Estimates, from a fitted model

# ML-estimated band-gap energy [electron-volts]; ML-estimated formation enthalpy [eV/atom]; ML-estimated bulk modulus [GPa]; ML-estimated polycrystalline shear modulus [GPa]
K0.2Cs0.8LaS2 is 3.72, -2.14, 37.4, 21
InSb1.6Ta2.4Se8 is 0.61, -0.66, 51, 27
K0.3Cs2.7Y2Br9 (R-3c) is 5.15, -2.22, 13.7, 7.8
GeMo3Se8 is 1.04, -0.62, 48.5, 29
InGeAsSe is 0.81, -0.34, 35.8, 19
Cd8Sc3K3Si2S18 is 2.72, -1.23, 41.8, 20
CuSbSeO is 1.00, -0.71, 79, 32
SnSrK2S4 is 3.19, -1.43, 24.1, 14
Yb2Fe2S2O3 is 1.81, -2.24, 99, 50
MnSc2Mg4Te4Se4 is 1.66, -1.32, 47.0, 21
B11SeF11 is 5.38, -1.86, 11.8, 7.7
YMn0.85Ru0.15O3 is 1.24, -2.95, 171, 69
Cs2AgBiBr5.68I0.32 is 2.19, -1.24, 23.0, 9
WPr3O6Br3 is 3.27, -2.96, 87, 42
Sm2Y3Al3O12 is 5.91, -3.77, 163, 90
YRbSe2 is 3.23, -2.00, 39.3, 24
In0.58Ga0.4As0.6P0.42 is 1.23, -0.38, 70, 36
Mo0.2W0.8S2 is 2.08, -0.91, 57, 43
GaI4O8 is 2.73, -0.73, 42.6, 24
Ge0.85SSn0.15 (No. 62) is 1.49, -0.37, 34.4, 21
Ag2BaSiSe2S2 is 2.06, -0.98, 44.8, 17
Sb2S2.95O0.05 (No. 62) is 1.70, -0.30, 27.3, 16
TbAgRu3S8 is 0.85, -0.83, 117, 53
Tl0.059Cu0.531Ge0.42Ga0.575S2 is 2.48, -0.64, 54, 28